Estimates, from a fitted model

# ML-estimated hardness [GPa]; ML-estimated highest Raman-active frequency [cm⁻¹]; ML-estimated Debye θ [kelvins]; ML-estimated volume per atom [Å³ per atom]; ML-estimated total thermal conductivity [W/(m K)]
Ba0.17Sr0.83TiO3: 8.4 650 500 12.1 5.2
Ti0.5Mo0.5C (Fm-3m): 28.8 690 840 10.2 37.5
ZrHf2: 2.22 140 240 23 22.5
MoScV: 3.74 290 300 17.6 17.5
Ta2RuO7: 11.2 890 450 11.7 4.72
GaCrHo: 4.78 240 300 19.4 3.93
Cd0.7Hg0.3S: 1.05 310 200 25 2.22
InSiSe: 2.53 420 220 26 7.7
YNbHfF: 4.10 350 260 19.2 12.1
Ho0.75Dy0.25GaO3: 12.4 730 490 11.8 3.69
ScC2: 7.8 1600 540 11.4 56
Bi3Lu5: 2.31 150 180 27 5.7
Sc2FeSi2Rh5 (P4/mbm, No. 127): 8.5 380 390 14.5 9.2
CsSmBaS3: 1.90 260 220 31 1.26
ZrAg2SeS2: 1.42 340 190 21 0.409
Nb2.95Ta0.05Ge2: 9.0 320 430 16.6 12.9
Al2.776Ni1.2873N3.8617Hf0.072: 13.8 810 710 9.8 12.2
ReSbSe: 4.44 270 240 21 7.6
AgC4N2.92O0.08: 1.73 2300 170 15.3 1.99
Mn3CeP3: 5.7 360 390 16.8 3.45
Cd0.92Mg0.08: 0.91 160 180 22 53
Mg9K2GeAs8: 3.08 330 290 24 1.84
PdAl2: 5.1 300 360 16.7 100
Tl9PrS6: 0.72 270 130 28 0.473